Crystal  Space group  Theory  Result
SnSiS<sub>4</sub>  Pc  ML-r2SCAN+rVV10  E<sub>coh</sub> per atom 4.0 eV atom⁻¹
tetragonal Zr<sub>2</sub>Si(001) on a hexagonal Zr<sub>5</sub>Si<sub>3</sub>(10-10) substrate  -  ML-r2SCAN+rVV10  shortest interatomic distance across the interface 2.7 Å
silver tin lutetium telluride AgSnLu<sub>2</sub>Te<sub>4</sub>  P2/m  ML-r2SCAN+rVV10  optical dielectric constant (imaginary part, 633 nm) 8
Na<sub>2</sub>PtP<sub>2</sub>O<sub>7</sub>  C2/c  ML-r²SCAN  mean sound speed 2.6 km s⁻¹
Cu2PdSe4  Imma  ML-r²SCAN  √⟨v_F²⟩ 3.5 ×10⁵ m/s
YMnOsGe2  P3m1  ML-r²SCAN  Young's modulus 150 GPa
Lu<sub>2</sub>Tl<sub>3</sub>Ag<sub>5</sub>S<sub>5</sub>O<sub>20</sub>  P23  ML-HSE06  predicted E<sub>g</sub>^dir 4.5 eV
K-jarosite (KFe<sub>3</sub>(SO<sub>4</sub>)<sub>2</sub>(OH)<sub>6</sub>)  -  ML-r2SCAN+U shifted to the HSE06 gap  static index of refraction (electronic only) 1.8
BaPbHgO2Cl2  Cm  ML-r²SCAN  non-SOC r2SCAN band gap 3.3 eV
Zn2PdIrS5  Cmcm  ML-r2SCAN+rVV10  total DOS at the Fermi energy calculated with SOC 0.32 per eV per atom
Bi-Ni compound BiNi  Pnma  ML-r²SCAN  interband ε<sub>2</sub> averaged over 800–2500 nm 49
Sr-Y-Sc-Au compound Sr<sub>3</sub>YSc<sub>8</sub>Au<sub>12</sub>  Amm2  ML-r²SCAN  R(450 nm) 37 %
InScS2  R-3m  ML-r²SCAN  Young's modulus 75 GPa
thallium lead yttrium chloride TlPbYCl<sub>6</sub>  P-31c  ML-r2SCAN+rVV10 shifted to the HSE06 gap  V<sub>d</sub> 26
Y-Ru-Ni compound Y<sub>5</sub>RuNi<sub>4</sub>  P4/mmm  ML-r²SCAN  resistivity scaling figure of merit ρλ for the best axis 12 ×10⁻¹⁶ Ω m²
rubidium ruthenium platinum arsenide Rb<sub>4</sub>RuPtAs<sub>2</sub>  C2/m  ML-r2SCAN+rVV10  total DOS at the Fermi energy calculated with SOC 0.36 per eV per atom